Surrogate-model predictions

Within ML-HSE06, the first-neighbour pair formed by substitutional Zr on the Sn site and Zn substituting for Sn in rutile SnO2 is found to have a binding energy (positive if they attract) (Zn_Sn(+1) + Zr_Sn(+1) → Zn_Sn–Zr_Sn(+2)) of 0.32 eV. Within surrogate HSE06, one F atom in an interstitial position as a nearest neighbour of Re occupying one Si site in α-quartz SiO2 is found to have a binding energy (positive if they attract) (Re_Si(+2) + F_i(0) → Re_Si–F_i(+2)) of 2.06 eV. Within ML-estimated HSE06, the In-on-Hf substitution with the C interstitial as its nearest neighbour in monoclinic HfO2 is found to have a binding energy (positive if they attract) (between neutral defects) of 3.15 eV. A strontium atom occupying a zirconium site paired with a vacant zirconium site in monoclinic ZrO2 was studied in estimated HSE06, where its binding energy (positive if they attract) (Sr_Zr(-2) + v_Zr(0) → Sr_Zr–v_Zr(-2)) equals 1.11 eV. Within estimated HSE06, the C-on-Ge substitution as a nearest neighbour of In at a site normally held by Ge in zinc-blende SiGe (an ordered alloy) is found to have a defect-pair binding energy for C_Ge(0) + In_Ge(-1) → C_Ge–In_Ge(-1) of 0.28 eV. Within estimated HSE06, the Al interstitial as a nearest neighbour of the O vacancy in alpha-Al2O3 (R-3c) is found to have a binding energy when E_F lies at the valence band's top of -1.81 eV. An interstitial N atom in the first coordination shell of one Mn atom in an interstitial position in diamond cubic Si (Fd-3m) was studied in ML-HSE06, where its binding energy (positive if they attract) (between neutral defects) equals 2.47 eV. A complex of beryllium at a hafnium site and a missing oxygen atom in HfZrO4 (Pc) (an ordered alloy) was studied in ML-estimated HSE06, where its binding energy (positive if they attract) (Be_Hf(-2) + v_O(-2) → Be_Hf–v_O(-4)) equals -0.27 eV. Within ML-predicted HSE06, the nearest-neighbour pair of a single Ti atom replacing In and one Lu atom in place of a host Ga atom in InGaZnO4 (P2/m) (an ordered alloy) is found to have a E_B (neutral) of 0.15 eV. Within ML-estimated HSE06, Na on Ga's site next to Sn on Ga's site in wurtzite GaN is found to have a binding energy with the Fermi level at the valence band's top of 0.15 eV. Within ML-predicted HSE06, Si substituting for Ge paired with a Cu_i interstitial in diamond-cubic Ge (Fd-3m) is found to have a binding energy of the +1 complex of 0.04 eV. Within estimated HSE06, the first-neighbour pair formed by Te at a site normally held by As and the Co interstitial in zinc-blende GaAs is found to have a binding energy (attraction positive) for Te_As(+1) + Co_i(+1) + 2 e⁻ → Te_As–Co_i(0) of -0.22 eV. The 1NN complex of the W_In substitutional defect with Sn at a site normally held by In in zinc-blende InP (F-43m) was studied in ML-HSE06, where its pair binding energy (Sn_In(+1) + W_In(0) → Sn_In–W_In(+1)) equals 0.03 eV. Cl on Si's site next to S on C's site in 3C-SiC was studied in estimated HSE06, where its neutral complex dissociation energy equals 2.48 eV. Within ML-HSE06, one Mg atom in place of a host Al atom and the Ag-on-Al substitution side by side in wurtzite AlN is found to have a binding energy, neutral complex from neutral partners of 0.43 eV. Within estimated HSE06, H at an interstitial site immediately neighbouring a single N interstitial in beta-Ga2O3 is found to have an equilibrium binding energy at the host's own trapped hole's level of -0.53 eV. The nearest-neighbour pair of substitutional Ta on the B site and an extra Cl atom between lattice sites in BN (F-43m) was studied in surrogate HSE06, where its binding energy when E_F lies at the conduction band's bottom equals 1.52 eV. Nb at a W site next to Ta in place of one W atom in 2H-WSe2 was studied in ML-estimated HSE06, where its binding energy of the complex formed via Nb_W(-1) + Ta_W(-1) → Nb_W–Ta_W(-2) equals -0.6 eV. The 1NN complex of Sc occupying one Si site with Zn occupying one Si site in beta-Si3N4 (P63/m) was studied in surrogate HSE06, where its complex binding energy, Sc_Si(-1) + Zn_Si(0) → Sc_Si–Zn_Si(-1) equals 0.48 eV. Within ML-HSE06, Nb on Ca's site next to interstitial Ni in fluorite CaF2 is found to have a fixed-charge binding energy (q = +2) of 0.13 eV. The first-neighbour pair formed by Ga at a site normally held by Zn and one Hf atom in place of a host Zn atom in wurtzite ZnO was studied in ML-estimated HSE06, where its binding energy for Ga_Zn(+1) + Hf_Zn(+2) → Ga_Zn–Hf_Zn(+3) equals -0.87 eV. A complex of an interstitial vanadium atom and an interstitial hydrogen atom in anatase (titania) was studied in ML-estimated HSE, where its pairing energy (energy released on pairing) for Fermi level at the host's own trapped hole's level equals -0.11 eV. B replacing a Si atom next to Hf on the Si site in orthorhombic Si2N2O was studied in ML-estimated HSE06, where its binding energy with pair and constituents neutral equals 0.53 eV. Na on Cu's site next to interstitial H in cuprite Cu2O was studied in ML-estimated HSE06, where its equilibrium binding energy at the conduction band's bottom equals 0.24 eV. The Ga_Y-Be_i pair in cubic Y2O3 (Ia-3) was studied in ML-predicted HSE06, where its binding energy (positive if they attract) (Ga_Y(0) + Be_i(+2) → Ga_Y–Be_i(+2)) equals 0.78 eV. The nearest-neighbour configuration of substitutional Re on the In site and Sn at a site normally held by In in CuAu-I ordered InGaAs2 (an ordered alloy) was studied in estimated HSE06, where its binding energy (Fermi level at the conduction band's bottom) equals 0 eV. Within ML-estimated HSE06, Cl substituting for Te as a nearest neighbour of B substituting for Cd in zinc-blende CdTe is found to have a binding energy (positive if they attract) (Fermi level at mid-gap) of -0.33 eV. The Ca_Mo-N_S complex in 2H-MoS2 was studied in ML-estimated HSE06, where its Fermi-level-dependent binding energy at the conduction band's bottom equals -0.55 eV. Within estimated HSE06, K substituting for Al adjacent to the Cl_As substitutional defect in cubic AlAs is found to have a binding energy of the neutral pair of 3.58 eV. The C interstitial paired with the K_i defect at nearest-neighbour distance in diamond (C) was studied in ML-HSE06, where its Fermi-level-dependent binding energy at the valence band's top equals 0.29 eV. Within ML-HSE06, S on O's site next to Sc on Mg's site in periclase (MgO) is found to have a charge-conserving binding energy for S_O(0) + Sc_Mg(+1) → S_O–Sc_Mg(+1) of 0.01 eV. One Se atom in place of a host O atom directly beside S substituting for O in wurtzite BeO was studied in ML-estimated HSE06, where its fixed-charge binding energy (q = +2) equals 0.93 eV.